Q: What does ML-r²SCAN give for trigonal La6 O18 Si5 Y1 in P-3?
A: The formation energy is -3.41 eV/atom.